Estimates from a network trained on simulations

Formula, Symmetry, Case, Functional, Remark, Result
magnesium cadmium selenide (MgCdSe2), "P3m1, no. 156", "H interstitial, growth conditions giving the lowest defect formation energy", ML-r²SCAN+rVV10 with HSE06 band edges, further charges may be stable, formation energy with Fermi level at valence band top (charge -1) 3.74 eV
TaNi5TeSe, "Cmmm, no. 65", -, ML-r²SCAN+rVV10, -, net magnetic moment 0.000 μB per atom
RuRh2Pt2, Immm, -, ML-r²SCAN, -, states at Fermi level 1.28 per eV per atom
Fr5K3Na6Ag10F24, "Pmc21, no. 26", -, ML-r²SCAN, -, hole mass (along c) 2.50 m_e